Approximate values from a learned model for known or invented materials:

Calculations on the YZn12/GaN(000-1) metal-semiconductor junction with ML-r2SCAN with HSE06 band edges (remark: this method failed a lab check) yield an electron barrier height of 1.27 eV. Calculations on Ti2Pd3 on SiGe(110) with ML-r2SCAN with HSE06 band edges (remark: this method failed a lab check) yield an electron barrier height of 0.68 eV. Calculations on the AuPb3/GaSb(001) metal-semiconductor junction with ML-r2SCAN with HSE06 band edges (remark: this method failed a lab check) yield an electron barrier height of 0.49 eV. Calculations on the Hf5Sn3/Si(001) metal-semiconductor junction, with Sn segregated at the interface with ML-r2SCAN with HSE06 band edges (remark: this method failed a lab check) yield an electron barrier height of 0.32 eV. With ML-r2SCAN with HSE06 band edges, we obtain for the Mo5Si3/Ge(001) metal-semiconductor junction (remark: this method failed a lab check) an electron barrier height of 0.62 eV. With ML-r2SCAN with HSE06 band edges, we obtain for the Au2Ga/GaN(000-1) metal-semiconductor junction (remark: this method failed a lab check) an electron barrier height of 1.28 eV. With ML-r2SCAN with HSE06 band edges, we obtain for RhTe on ZnS(110) (remark: this method failed a lab check) an electron barrier height of 1.89 eV. Calculations on the ZrAs/In2AsP(001) metal-semiconductor junction with ML-r2SCAN with HSE06 band edges (remark: this method failed a lab check) yield an electron barrier height of -0.03 eV. Calculations on the TiCr2/diamond(001) metal-semiconductor junction with ML-r2SCAN with HSE06 band edges (remark: this method failed a lab check) yield an electron barrier height of 3.84 eV. Calculations on MgRh on 4H-SiC(0001) with ML-r2SCAN with HSE06 band edges (remark: this method failed a lab check) yield an electron barrier height of 1.43 eV. With ML-r2SCAN with HSE06 band edges, we obtain for the HfGe2/N-terminated diamond(001) metal-semiconductor junction (remark: this method failed a lab check) an electron barrier height of 3.25 eV. Calculations on Ca on AlGaN2(10-10) with ML-r2SCAN with HSE06 band edges (remark: this method failed a lab check) yield an electron barrier height of 1.99 eV.